Surrogate-model predictions

compound & functional & remark & work of separation [J/m²] \\
\hline
I-4 ZnIn2Te4(001) on I4/mcm RbN3(001) & surrogate r2SCAN+rVV10 & - & 0.44 \\
Ta (100) covered by TaNi3 (100) & surrogate r2SCAN+rVV10 & - & 4.51 \\
Sr (0001) covered by NbGa3 (101) & surrogate r2SCAN+rVV10 & - & 2 \\
Fm-3m Au(111) on Pm-3m SrTiO3(100) & surrogate r2SCAN+rVV10 & this method failed a lab check: work of separation & 0.88 \\
I-4 Ni3P(110) on I4/mmm La2O2Te(103) & surrogate r2SCAN+rVV10 & this method failed a lab check: work of separation & 1.28 \\
P6/mmm YSi2(10-10) on P6/mmm ThNi2(0001) & surrogate r2SCAN+rVV10 & - & 4.23 \\
MgAl2O4 (100) covered by Pt (110) & surrogate r2SCAN+rVV10 & this method failed a lab check: work of separation & 1.74 \\
P42/mnm MoO2(001) on Pm-3m FeNi3(100) & surrogate r2SCAN+rVV10 & - & 3.13 \\
P63mc PbI2(0001) on Pm-3m KMgH3(110) & surrogate r2SCAN+rVV10 & - & 0.19 \\
monoclinic BiVO4 (110) covered by Au (111) & surrogate r2SCAN+rVV10 & this method failed a lab check: work of separation & 0.59 \\
Ni3P (110) covered by HoTl (110) & surrogate r2SCAN+rVV10 & - & 2.7 \\
Si (100) covered by LaMg (100) & surrogate r2SCAN+rVV10 & this method failed a lab check: work of separation & 3.9 \\